Crystal  Space group  Functional  Sunlight absorbed by an opaque piece [%]
SrAlZn$_3$Pd$_4$  P-42m  ML-r2SCAN meta-GGA  29.7
HfPdAuGa  F-43m  ML-r2SCAN meta-GGA  42.2
Ag2SnSi5  C2/m  ML-r2SCAN meta-GGA  47.4
BaRhZnP  P4/nmm  ML-r2SCAN+rVV10  43.3
Y2PdAu  P21/m  ML-r2SCAN meta-GGA  40.1
DyNiP$_2$  Amm2  ML-r2SCAN meta-GGA  49.8
Cu2AgAu2Zn2  P3m1  ML-r2SCAN meta-GGA  18.5
HfSeZn6  P4/mmm  ML-r2SCAN meta-GGA  38.7
PaNi$_6$Ru  P-6m2  ML-r2SCAN meta-GGA  35.9
Ca3In4Ge4  I-43m  ML-r2SCAN meta-GGA  41.7
SrMgAuZn  F-43m  ML-r2SCAN meta-GGA  23.2
SrScAl$_9$Pt$_4$  P-3m1  ML-r2SCAN meta-GGA  40.2
Ti$_6$Pd$_2$OBr  Fm-3m  ML-r2SCAN meta-GGA  43.2
ScAg$_2$Ga$_2$  P4/nmm  ML-r2SCAN meta-GGA  36.8
Y$_6$GaSe$_3$S$_2$  C2/m  ML-r2SCAN meta-GGA  52.9
Hf$_2$NbSb  P4$_2$/mmc  ML-r2SCAN meta-GGA  41.8
Sr$_8$In$_2$Al  Immm  ML-r2SCAN meta-GGA  45.6
Ir$_3$SbTe$_2$  P-3m1  ML-r2SCAN meta-GGA  38.2
CaY$_{18}$Ni$_3$Sn$_7$Au$_{10}$  P1  ML-r2SCAN meta-GGA  47.8
TaIrSc2  Pm-3m  ML-r2SCAN meta-GGA  40.6
La$_6$Ga$_{12}$Co$_2$Ag$_9$Ru  Pm  ML-r2SCAN meta-GGA  39.0
FeCu$_3$Pt$_3$Rh  Pca2$_1$  ML-r2SCAN meta-GGA  32.3
Ho$_3$In$_5$  Cmcm  ML-r2SCAN meta-GGA  39.6
Nb$_4$Rh$_5$Mg  Pmmm  ML-r2SCAN meta-GGA  34.4